# Predictions of a model fitted to DFT for real and hypothetical materials (not calculations)

Substitutional nitrogen on the oxygen site (N_O) in tetragonal V2O5 (divanadium pentoxide) (P41212) was studied in ML-r2SCAN with HSE06 band edges (remark: further charges may be stable), where its transition level above valence band (0/-1) equals 1.69 eV.
Within ML-r2SCAN+rVV10, triclinic Ca2BaSi2H4O9 (P-1) is found to have a predicted band gap of 5.63 eV.
the In0.9375Al0.0625As0.625P0.375–GaAs0.5625Sb0.4375 heterointerface (substrate: InP(001)) was studied in ML-HSE06 with spin–orbit coupling (remark: this method failed a lab check), where its electron barrier from the first layer into the second equals 0.32 eV.
Within ML-r2SCAN+rVV10 with HSE06 band edges, Fddd TiSi2(111) on Pna21 CdP2(100) (remark: this method failed a lab check) is found to have an electron barrier of 1.09 eV.
Within ML-r²SCAN, the (10-11) surface of V3Te4 (R-3) is found to have a surface energy of 0.39 J/m².
Mo at infinite dilution in omega-phase titanium was studied in ML-r²SCAN, where its heat of solution from its element equals 0.53 eV.
monoclinic CoV7Ge4 (Cm) was studied in ML-r²SCAN, where its predicted band gap equals 0.00 eV.
glassy Sb-Ge-Si (39 at.% Ge and 13 at.% Si, balance Sb) was studied in ML-HSE06 (remark: a learned potential made the glass), where its predicted gap without tail states equals 1.36 eV.
orthorhombic Bi4Au2Ni (Pmmm) was studied in ML-r²SCAN, where its plasma energy in r2SCAN equals 5.16 eV.
Ir(111) on LaPO4(010) (monazite structure) was studied in ML-r2SCAN+rVV10 with HSE06 band edges, where its electron barrier equals 4.26 eV.
non-crystalline W-La (48 at.% La, balance W) was studied in ML-r²SCAN (remark: a learned potential made the glass; the modulus is about 15% above a fully relaxed glass's), where its Young's modulus equals 48.6 GPa.
ZnP3H23C17N2O12 (Cm) was studied in ML-r2SCAN+rVV10, where its hole mass equals 8.7 m_e.